Predictions of a model fitted to DFT for possibly hypothetical materials (not simulated directly):

Ti3Cu on amorphous SiO2 | ML-r2SCAN (remark: a learned potential made the glass; this method failed a lab check) | effective work function of the metal on the dielectric: 3.83 eV
tantalum zirconium oxide glass (Zr/(Ta+Zr) = 0.35) | ML-r2SCAN+rVV10 (remark: a learned potential made the glass) | formation energy per atom (E_form): -3.23 eV per atom
aluminum scandium oxide glass (Al0.58Sc0.42O1.5) | ML-r2SCAN (remark: a learned potential made the glass) | formation energy per atom (ΔE_f): -3.33 eV per atom
NiB/AlGaSb2(001) | ML-r2SCAN with HSE06 band edges (remark: this method failed a lab check) | n-type barrier height: 0.45 eV
Ta2NbWS8 (space group Imm2) | ML-r2SCAN | bulk modulus: 42.9 GPa
(213) ScZn8Si7Ga16 surface (space group I-4) | ML-r2SCAN | surface formation energy: 0.84 J m⁻²
Sb–Te–Se glass (51 at.% Sb, 15 at.% Te and 34 at.% Se) | ML-r2SCAN with HSE06's shift (remark: a learned potential made the glass; this method failed a lab check) | estimated band gap energy by the Tauc method: 0.68 eV
BaB2Se6(001) [Cmce] on an InSb(110) [F-43m] substrate | ML-r2SCAN+rVV10 (remark: this method failed a lab check) | ideal work of separation (W_sep): 0.26 J m⁻²
La2PrB6C3 (space group R-3m), (0001) surface | an ML model of the study of adsorption in HSE06 (starting from r2SCAN's structures) | E_ad of O using HSE06: -2.20 eV
(0001) Hf3GeB4 surface (space group P-6m2) | ML-r2SCAN | work function φ: 5.13 eV
Lu2PSe (space group #166), single Lu ↔ P site swap, charge: 0 | ML-r2SCAN+rVV10 | site-exchange energy for two neighboring atoms: 8.21 eV
ZrCuAu4 (space group P4/mmm) | ML-HSE06 | estimated bandgap: 0.00 eV
tantalum strontium oxide glass (Sr/(Ta+Sr) = 0.06) | ML-r2SCAN (remark: a learned potential made the glass) | formation energy per atom (ΔE_f): -2.84 eV per atom
IrO2/Ge(110) | ML-r2SCAN with HSE06 band edges (remark: this method failed a lab check) | n-type barrier height: 0.44 eV
Ge–Sb–P–Te glass (11 at.% Ge, 10 at.% Sb, 43 at.% P and 36 at.% Te) | ML-r2SCAN (remark: a learned potential made the glass) | ε(0): 26.1
Ho5ZnCu2GeTe4S7 (space group C2/m) | ML-r2SCAN+rVV10 (remark: without LO-TO splitting) | top zone-centre optical mode: 334 cm⁻¹
ZnMg4Se5 (space group I4/m) | ML-r2SCAN+rVV10 | estimated bandgap: 1.54 eV
PbTe(110) [Fm-3m] contacted by Fe(110) [Im-3m], coincidence cell 2 | ML-r2SCAN+rVV10 with HSE06 band edges (remark: this method failed a lab check) | n-type barrier height: -0.35 eV
Lu0.9Y0.1O0.91N0.39/1L WSe2 gate stack | ML-r2SCAN with hybrid band edges (remark: a learned potential made the glass; this method failed a lab check) | ΔE_c (Lu0.9Y0.1O0.91N0.39 minus WSe2): 2.09 eV
amorphous Ti53Si24Bi23 oxide | ML-r2SCAN+rVV10 (remark: a learned potential made the glass) | formation energy per atom (E_form): -2.83 eV per atom
RuSb/InGaP2(001) | ML-r2SCAN with HSE06 band edges (remark: this method failed a lab check) | n-type barrier height: 0.94 eV
HfRh6Mg (space group P4/mmm), (201) surface | ML-r2SCAN | work function φ: 4.43 eV
AgPN2 (space group I-42d) | ML-r2SCAN | clamped-ion dielectric permittivity ε(∞): 5.62
amorphous Co85Fe7P8 | ML-r2SCAN (remark: a learned potential made the glass) | density ρ: 8.51 g/cm³